compound  space group  system  functional  remark  result
monolayer PbI2 on In(101)  -  -  ML-r²SCAN+rVV10  -  rigid work of separation 0.3 J m-2
Pb  I4₁/amd, #141  dilute solid solution of iridium  ML-r²SCAN  -  enthalpy of solution from the pure element 1.1 eV
WSe₂ monolayer with a Nb₂Zr₂O₉ overlayer  -  -  ML-r²SCAN with hybrid band edges  a learned potential made the glass; this method failed a lab check  ΔEc (Nb₂Zr₂O₉ relative to WSe₂) 0.0 eV
amorphous Si₀.₄₇Sb₀.₁₂Se₀.₄₁  -  -  ML-HSE06  a learned potential made the glass  estimated electronic gap not counting tail states 2.0 eV
CdGa₄As₂P₂S  P1̄, #2  -  ML-HSE06  -  estimated E_gap 1.8 eV
Ca5Ge3 on Si(110), with segregated Ga  -  -  ML-r²SCAN with HSE06 band edges  this method failed a lab check  Schottky barrier height for electrons 0.7 eV
Gd₄LuSc₃O₁₂  P1̄, #2  -  ML-r²SCAN and HSE06  -  static dielectric constant 26
Th₂Zr₄SiGeO₁₆  C2/c, #15  -  ML-r²SCAN  -  static dielectric constant 22
Ag₂CdGeTe₄  I4̄2m, #121  (001)-oriented surface  ML-r²SCAN+D4  -  valence band maximum below the vacuum level 5.0 eV
Mg₁₀Si₂As₄Pd₃Rh₅  P4mm, #99  -  ML-r²SCAN  -  estimated E_gap 0.0 eV
NaMg2RuH7  P63/mmc  -  ML-r²SCAN  -  shear elastic modulus 37 GPa
C4H12AlN  P21/c  -  ML-r²SCAN  -  high-frequency dielectric constant ε∞ 2.4
Tl₅CuTcPdAu₅  I4̄m2, #119  -  ML-r²SCAN  -  plasma frequency 3.5 eV
Pd(001) on BeO(10−10) (wurtzite structure)  -  -  ML-r²SCAN+rVV10  this method failed a lab check  ideal work of separation 0.9 J m-2
C2/m MgMoO₄(010)/P4̄m2 AlInAs₂(100) [zincblende (110)] interface  -  -  ML-r²SCAN+rVV10 with HSE06 band edges  -  VBO (MgMoO₄ − AlInAs₂) -3.7 eV
ordered Hg₀.₅Zn₀.₅S  Pmn2₁, #31  Li on the Zn site (Li_Zn), in the growth that favours it most  ML-r²SCAN with HSE06 band edges  further charges may be stable  formation energy (EF = Eg/2) 0.1 eV
Sr₄NF₅  Immm, #71  -  ML-r²SCAN  without LO-TO splitting  highest phonon wavenumber at q = 0 (without LO–TO splitting) 426 1/cm
RbGaHfO₄  P31c, #159  -  ML-r²SCAN  -  mh* 4 m₀
Y₂Se₃  Fddd, #70  F on the Se site (F_Se)  ML-r²SCAN+rVV10 with HSE06 band edges  further charges may be stable  (+/0) level relative to the valence band maximum 2.0 eV
RuAl(110) on Si-ended La2SiO5(010) (X1 oxyorthosilicate structure)  -  -  ML-r²SCAN+rVV10 with HSE06 band edges  -  Schottky barrier height for electrons 2.2 eV
ZrTi₂Al₉Mo₁₂  P4mm, #99  -  ML-r²SCAN  -  E_form -0.2 eV/atom
FrK₂Na₂Sn₄Br₇Cl₈  R3, #146  -  ML-r²SCAN  -  ε_elec from r2SCAN 3.5
Sr4Cu3Ge  Pmm2  -  ML-r²SCAN  -  plasma frequency 2.8 eV
MoRuB₄  P6̄m2, #187  -  ML-r²SCAN  -  K0 310 GPa